compound	symmetry	case	functional	remark	result
BiAg2LuTe4	I-42d	V_Ag migration, ion charge: 1, path: the easiest	ML-r2SCAN on a learned potential's paths	-	barrier height for migration 0.5 eV
(101) AlTi4Si7 surface	Pmm2	-	ML-r²SCAN	-	electron work function 4.5 eV
ThLiNaS3	P21/m	F on the S site	ML-HSE06	further charges may be stable	(+1/0) CTL above the VBM 3.1 eV
bismuth in platinum at 800 K	-	-	ML-r²SCAN	-	GB segregation free energy -0.7 eV
Sc3Mn2Os4	C2/m	-	ML-r2SCAN, quasi-harmonic to first order	-	direction-averaged linear expansion coefficient αL(300 K) computed with the r2SCAN functional 7 10⁻⁶/K
amorphous Bi21Zn14Te65	-	-	ML-r2SCAN+rVV10	a learned potential made the glass	density 6.1 g/cm³
Ni2IO6	Pnnm	-	ML-HSE06	-	estimated E_gap 0.4 eV
tetragonal MoO2 (001)/SrS (100) interface	-	-	ML-r2SCAN+rVV10	this method failed a lab check	work of separation 1.0 J m-2
SrAs2O6	P-31m	interstitial H atom	ML-DD-RSH-CAM	further charges may be stable	acceptor ionization energy (0/-1) 6.7 eV
(301) V4Mn8Sc9Ge3 surface	I4/mmm	-	ML-r²SCAN	-	surface energy per unit area 1.6 J m-2
Bi4Tl3As3S14O10	P21	-	ML-r2SCAN+rVV10	-	incompressibility 25 GPa
manganese dioxide	Pnnm	-	ML-r²SCAN	-	low-frequency dielectric constant 24
Fm-3m Ag(111) on R-3c GaF3(10-11)	-	-	ML-r2SCAN+rVV10 with HSE06 band edges	this method failed a lab check	Schottky barrier to the conduction band 1.5 eV
Cs2BWO2F7	P-43m	-	ML-r2SCAN+rVV10	-	E_f -3.0 eV per atom
Hf2UBa3O9	C2/m	-	ML-r2SCAN+U	-	estimated E_gap 1.4 eV
Fe (110) bonded to SrHfO3 (001)	-	-	ML-r2SCAN+rVV10	this method failed a lab check	work of separation 1.8 J m-2
monolayer GaS on ZrSiTe	-	-	ML-r2SCAN+rVV10 with HSE06 band edges	this method failed a lab check	Schottky barrier to the conduction band 1.3 eV
CuZn (110) bonded to LaPO4 (010)	-	-	ML-r2SCAN+rVV10	this method failed a lab check	work of separation 0.5 J m-2
germanium monosulfide	I4mm	-	ML-r2SCAN+rVV10	-	E_f -0.2 eV per atom
R-3c LaCuO3(01-12) on C2/c GdNbO4(22-1), fit 2	-	-	ML-r2SCAN+rVV10	this method failed a lab check	work of separation 2.1 J m-2
RhO2 on O-terminated diamond(001)	-	-	ML-r²SCAN	-	interfacial energy -1.5 J m-2
InAsS3	Cmc21	-	ML-r²SCAN	-	r2SCAN electronic dielectric constant 10
(20-21) CoCa3 surface	P63/mmc	-	ML-r²SCAN	-	electron work function 2.7 eV
Nd4ScCr3O12	R3m	(11-20) surface	ML-r²SCAN	-	surface energy per unit area 1.5 J m-2
PbTl4Rb2Br8	P21	-	ML-r2SCAN+rVV10	-	electron effective mass m* 0.8 mₑ
interface of In0.1875Al0.0625Ga0.75As with Al0.25Ga0.75As0.375P0.625, strained to GaAs (001)	-	-	ML-HSE06 with spin–orbit coupling	this method failed a lab check	valence band offset of the first layer with respect to the second layer 0.4 eV
V2BeBi2O9	Cmc21	native O interstitial	ML-r2SCAN with HSE06 band edges	further charges may be stable	(+1/0) CTL above the VBM 1.3 eV
Bi2O2Se (112) grown on trigonal SiO2 (01-11)	-	-	ML-r2SCAN+rVV10 with HSE06 band edges	-	valence band offset of the film with respect to the substrate 3.0 eV
PbCoCr4S8	F-43m	-	ML-r2SCAN and PBEsol+U	-	low-frequency dielectric constant 17
Tm2GeTe4	Fd-3m	-	ML-r2SCAN+rVV10	-	shear modulus μ 10 GPa
(111) BiRb3Te3 surface	P213	-	ML-r2SCAN+rVV10	-	ionisation energy 3.9 eV
ZnSe (110) contacted by VTc (110)	-	-	ML-r2SCAN+rVV10 with HSE06 band edges	this method failed a lab check	Schottky barrier to the conduction band 0.2 eV